Note: every value here is a machine-learned estimate of the named method's result; none was calculated or measured. Some random noise has been added.

Evaluating the binding energy Eb (energy cost of separating the pair) for neutral defects for Sb on Si's site next to interstitial Cu in HfSiO4 (I41/amd) with ML-predicted HSE06 hybrid DFT gives 0.6 eV.
Note that the ML-predicted HSE06 hybrid DFT trap binding energy (last interstitial only, all species neutral, positive if trapped) for the defect in diamond cubic Si (Fd-3m) made by adding an interstitial vanadium atom to a cluster of one Zn substituted next to a vacancy is 2.72 eV.
Q: What is the ML-predicted HSE06 hybrid DFT incremental interstitial binding energy for the complex formed when the titanium interstitial joins the Sb2V cluster in diamond cubic silicon (remark: all defects neutral)? A: 1.8 eV.
The short answer is that the ML-predicted r²SCAN+rVV10 relaxed adhesion energy (work per area to split the interface, minimized over which surface keeps the impurity) for TiN(001) deposited over boron at 0.45 monolayer coverage on baddeleyite-type ZrO₂(1̄11) (remark: this method failed a lab check: a work of adhesion's change between two substrates) is 1.5 J/m^2.
